Neural-network predictions for possibly hypothetical materials (not first-principles results).

Calculations on rhombohedral Co16Mn7Hf9Ge3 (space group R3m, rhombohedral) with ML-r²SCAN yield a vibrational free energy F_vib at T = 298 K of -11 meV/atom.